Compound  Method  Remark  n-type Schottky barrier [eV]
hexagonal LaSeF (10-10) with a C15 YNi2 (100) overlayer  ML-r²SCAN+rVV10 with HSE06 band edges  this method failed a lab check  0.09
cubic Ge (111) with a B2 TbMg (100) overlayer, coincidence cell 2  ML-r²SCAN+rVV10 with HSE06 band edges  this method failed a lab check; 4f levels left out  0.43
rhombohedral MoS2 (0001) with an orthorhombic ScSi (010) overlayer  ML-r²SCAN+rVV10 with HSE06 band edges  this method failed a lab check  0.40
cubic RbI (110) with a cubic VN (100) overlayer  ML-r²SCAN+rVV10 with HSE06 band edges  this method failed a lab check  1.85
Fm-3m PrH2(111) on P63cm YInO3(10-10)  ML-r²SCAN+rVV10 with HSE06 band edges  this method failed a lab check; 4f levels left out  0.03
cubic SnTe (100) with a bcc Mo (100) overlayer  ML-r²SCAN+rVV10 with HSE06 band edges  this method failed a lab check  0.36
wolframite InNbO4 (110) with a fcc Al (100) overlayer  ML-r²SCAN+rVV10 with HSE06 band edges  this method failed a lab check  0.57
cubic CoAl2O4 (100) with a tetragonal ZrSiSe (001) overlayer  ML-r²SCAN+rVV10 with HSE06 band edges  this method failed a lab check  1.98